Machine-learning estimates, not calculations

ML-r²SCAN+rVV10 run on P63/mmc Nd(0001) on Pm-3m NbIr3(111) finished: interfacial work of separation = 3.8 J/m²
ML-r²SCAN+rVV10 run on TaIr3(100) (Pm-3m)/FeAs2(010) (Pnnm) interface (remark: this method failed a lab check: work of separation) finished: interfacial work of separation = 3.4 J/m²
ML-r²SCAN+rVV10 run on ThP(100) (Fm-3m)/K2Te(111) (Fm-3m) interface (remark: this method failed a lab check: work of separation) finished: interfacial work of separation = 0.3 J/m²
ML-r²SCAN+rVV10 run on LaCd(110) (Pm-3m)/ZrTe(11-20) (P-6m2) interface finished: interfacial work of separation = 1.6 J/m²